Output of a DFT surrogate

[ML-r2SCAN+rVV10] amorphous Ba44Sn36Zn20 oxide (remark: a learned potential made the glass): cation coordination number (mean) = 5.62
[ML-r2SCAN+rVV10] amorphous Zr72Al17Ti11 oxide (remark: a learned potential made the glass): cation coordination number (mean) = 6.16
[ML-r2SCAN+rVV10] non-crystalline Al0.76Hf0.24O0.66N0.64 (remark: a learned potential made the glass): cation coordination number (mean) = 4.58
[ML-r2SCAN+rVV10] non-crystalline B2O3–SiO2–Y2O3 (51.2 mol% B2O3, 34.7 mol% SiO2, 14 mol% Y2O3) (remark: a learned potential made the glass): cation coordination number (mean) = 3.92
[ML-r2SCAN+rVV10] amorphous Zn43In22Al18Mg17 oxide (remark: a learned potential made the glass): cation coordination number (mean) = 4.57
[ML-r2SCAN+rVV10] non-crystalline La0.82Al0.18O1.39N0.07 (remark: a learned potential made the glass): cation coordination number (mean) = 6.01
[ML-r2SCAN+rVV10] non-crystalline Ta2O5–TiO2–SiO2–Bi2O3 (23.3 mol% Ta2O5, 40 mol% TiO2, 26.7 mol% SiO2, 10 mol% Bi2O3) (remark: a learned potential made the glass): cation coordination number (mean) = 5.23
[ML-r2SCAN+rVV10] non-crystalline Si0.55Bi0.45O0.91N0.58 (remark: a learned potential made the glass): cation coordination number (mean) = 4.57
[ML-r2SCAN+rVV10] amorphous Ti53La27Nb20 oxide (remark: a learned potential made the glass): cation coordination number (mean) = 6.23
[ML-r2SCAN+rVV10] non-crystalline SnO2–Ga2O3–MgO (75.6 mol% SnO2, 16.3 mol% Ga2O3, 8.1 mol% MgO) (remark: a learned potential made the glass): cation coordination number (mean) = 5.53
[ML-r2SCAN+rVV10] amorphous In46Ag40Hf14 oxide (remark: a learned potential made the glass): cation coordination number (mean) = 5.39
[ML-r2SCAN+rVV10] amorphous Y50Hf31Ta15Ni4 oxide (remark: a learned potential made the glass): cation coordination number (mean) = 6.36
[ML-r2SCAN+rVV10] amorphous B72P28 oxynitride with 19% N (remark: a learned potential made the glass): cation coordination number (mean) = 3.41
[ML-r2SCAN+rVV10] non-crystalline Y2O3–ZrO2–La2O3 (30.5 mol% Y2O3, 47.3 mol% ZrO2, 22.1 mol% La2O3) (remark: a learned potential made the glass): cation coordination number (mean) = 6.39
[ML-r2SCAN+rVV10] amorphous Ni47La41Hf12 oxide (remark: a learned potential made the glass): cation coordination number (mean) = 5.78
[ML-r2SCAN+rVV10] amorphous Ta88Ba12 oxide (remark: a learned potential made the glass): cation coordination number (mean) = 6.02
[ML-r2SCAN+rVV10] amorphous Pd68B32 oxide (remark: a learned potential made the glass): cation coordination number (mean) = 4.33
[ML-r2SCAN+rVV10] non-crystalline Y2O3-Al2O3 (molar ratio 57:43) (remark: a learned potential made the glass): cation coordination number (mean) = 5.50
[ML-r2SCAN+rVV10] non-crystalline GeO2-SiO2 (molar ratio 75:25) (remark: a learned potential made the glass): cation coordination number (mean) = 4.02
[ML-r2SCAN+rVV10] amorphous Hf58Al42 oxynitride with 17% N (remark: a learned potential made the glass): cation coordination number (mean) = 5.48
[ML-r2SCAN+rVV10] amorphous La56Hf37Al7 oxide (remark: a learned potential made the glass): cation coordination number (mean) = 6.41
[ML-r2SCAN+rVV10] non-crystalline Y0.56B0.44O0.6N0.6 (remark: a learned potential made the glass): cation coordination number (mean) = 4.80
[ML-r2SCAN+rVV10] non-crystalline P2O5–Nb2O5–ZrO2 (34.2 mol% P2O5, 32.5 mol% Nb2O5, 33.3 mol% ZrO2) (remark: a learned potential made the glass): cation coordination number (mean) = 5.05
[ML-r2SCAN+rVV10] non-crystalline In2O3–SiO2–SnO2 (28.2 mol% In2O3, 50 mol% SiO2, 21.8 mol% SnO2) (remark: a learned potential made the glass): cation coordination number (mean) = 5.00
[ML-r2SCAN+rVV10] non-crystalline In2O3–SnO2–GeO2 (30.7 mol% In2O3, 47.1 mol% SnO2, 22.2 mol% GeO2) (remark: a learned potential made the glass): cation coordination number (mean) = 5.58
[ML-r2SCAN+rVV10] non-crystalline La2O3–TeO2–ZnO (32.5 mol% La2O3, 51.7 mol% TeO2, 15.9 mol% ZnO) (remark: a learned potential made the glass): cation coordination number (mean) = 5.49
[ML-r2SCAN+rVV10] amorphous Sb76Zr24 oxynitride with 50% N (remark: a learned potential made the glass): cation coordination number (mean) = 4.91
[ML-r2SCAN+rVV10] non-crystalline ZnO–Ga2O3–GeO2 (77.3 mol% ZnO, 10.5 mol% Ga2O3, 12.2 mol% GeO2) (remark: a learned potential made the glass): cation coordination number (mean) = 4.25
[ML-r2SCAN+rVV10] amorphous Si55Co27Zr18 oxide (remark: a learned potential made the glass): cation coordination number (mean) = 4.43
[ML-r2SCAN+rVV10] amorphous Hf44Al35Zr17Si4 oxide (remark: a learned potential made the glass): cation coordination number (mean) = 5.73
[ML-r2SCAN+rVV10] non-crystalline Lu2O3-Sc2O3 (molar ratio 79:21) (remark: a learned potential made the glass): cation coordination number (mean) = 5.88
[ML-r2SCAN+rVV10] amorphous Ta57Al27Hf16 oxide (remark: a learned potential made the glass): cation coordination number (mean) = 5.47